Surrogate-model predictions (not first-principles results):

## hexagonal CaPdS3 in P63/mmc, hexagonal
ML-r2SCAN meta-GGA results
real part of the dielectric constant at a wavelength of 633 nm: 5

## cubic CrRhRuZr in F-43m, cubic
ML-r2SCAN meta-GGA results
real part of the dielectric constant at a wavelength of 633 nm: 0

## tetragonal MnNiPtZn in I-4m2, tetragonal
ML-r2SCAN meta-GGA results
real part of the dielectric constant at a wavelength of 633 nm: -3

## tetragonal AgIn3Lu2Pt2Sr4 in P4/mmm, tetragonal
ML-r2SCAN meta-GGA results
real part of the dielectric constant at a wavelength of 633 nm: -5

## monoclinic F3Ni2Pt4 in C2/m, monoclinic
ML-r2SCAN meta-GGA results
real part of the dielectric constant at a wavelength of 633 nm: -2

## tetragonal Al2BaIrPt in P4/nmm, tetragonal
ML-r2SCAN meta-GGA results
real part of the dielectric constant at a wavelength of 633 nm: -3

## orthorhombic Ag4Al3Zn in Immm, orthorhombic
ML-r2SCAN meta-GGA results
real part of the dielectric constant at a wavelength of 633 nm: -20

## ZrNi8Zn3 in P3m1
ML-r2SCAN meta-GGA results
real part of the dielectric constant at a wavelength of 633 nm: -9

## hexagonal HfN4V in P6/mmm, hexagonal
ML-r2SCAN meta-GGA results
real part of the dielectric constant at a wavelength of 633 nm: 5

## tetragonal CrGa2Mn in P4/mmm, tetragonal
ML-r2SCAN meta-GGA results
real part of the dielectric constant at a wavelength of 633 nm: 3

## tetragonal NiPd4Pt5 in P4/mmm, tetragonal
ML-r2SCAN meta-GGA results
real part of the dielectric constant at a wavelength of 633 nm: -20

## orthorhombic Ga6HfMg5 in Immm, orthorhombic
ML-r2SCAN meta-GGA results
real part of the dielectric constant at a wavelength of 633 nm: -14

## tetragonal InRu5Sc4 in P4/mmm, tetragonal
ML-r2SCAN meta-GGA results
real part of the dielectric constant at a wavelength of 633 nm: 3

## tetragonal AsNi9Os2 in P4/mmm, tetragonal
ML-r2SCAN meta-GGA results
real part of the dielectric constant at a wavelength of 633 nm: -12

## orthorhombic Ag10Si2Sn in Fmmm, orthorhombic
ML-r2SCAN meta-GGA results
real part of the dielectric constant at a wavelength of 633 nm: -15

## monoclinic H2NiSe2 in C2/m, monoclinic
ML-r²SCAN+rVV10 results
real part of the dielectric constant at a wavelength of 633 nm: 0

## HfTi5Cu6 in Immm
ML-r2SCAN meta-GGA results
real part of the dielectric constant at a wavelength of 633 nm: -2

## Sr3Si12Ni31Pd2Pt7 in P3m1
ML-r2SCAN meta-GGA results
real part of the dielectric constant at a wavelength of 633 nm: -5

## cubic As9Co2La4V in P4332, cubic
ML-r2SCAN meta-GGA results
real part of the dielectric constant at a wavelength of 633 nm: 8

## hexagonal Nb6Ta3W in P-62c, hexagonal
ML-r2SCAN meta-GGA results
real part of the dielectric constant at a wavelength of 633 nm: -1

## tetragonal Au2FeGa9In6La4Mn2 in P-4m2, tetragonal
ML-r2SCAN meta-GGA results
real part of the dielectric constant at a wavelength of 633 nm: -2

## monoclinic GeLa5N2PtSb in Cm, monoclinic
ML-r²SCAN+rVV10 results
real part of the dielectric constant at a wavelength of 633 nm: 8

## AlZnGa in Pmmm
ML-r2SCAN meta-GGA results
real part of the dielectric constant at a wavelength of 633 nm: -33

## Pd2AuCd8 in P-3
ML-r2SCAN meta-GGA results
real part of the dielectric constant at a wavelength of 633 nm: -15

## tetragonal AgPd7Sb2 in I4/mmm, tetragonal
ML-r2SCAN meta-GGA results
real part of the dielectric constant at a wavelength of 633 nm: -6

## Zr4U6As3P11 in P-1
ML-r2SCAN meta-GGA results
real part of the dielectric constant at a wavelength of 633 nm: 7

## tetragonal CrNb2Rh in P42/mmc, tetragonal
ML-r2SCAN meta-GGA results
real part of the dielectric constant at a wavelength of 633 nm: -6

## orthorhombic Fe3RuTaTi in Pmmn, orthorhombic
ML-r2SCAN meta-GGA results
real part of the dielectric constant at a wavelength of 633 nm: 5

## cubic Hf6Mg7Zn16 in Fm-3m, cubic
ML-r2SCAN meta-GGA results
real part of the dielectric constant at a wavelength of 633 nm: -6

## Ru4Al5Si in P-1
ML-r2SCAN meta-GGA results
real part of the dielectric constant at a wavelength of 633 nm: 7

## Sr2Th2MgAlMoRu in P4mm
ML-r2SCAN meta-GGA results
real part of the dielectric constant at a wavelength of 633 nm: 0

## tetragonal AlGa4Ir3 in P-4n2, tetragonal
ML-r2SCAN meta-GGA results
real part of the dielectric constant at a wavelength of 633 nm: 13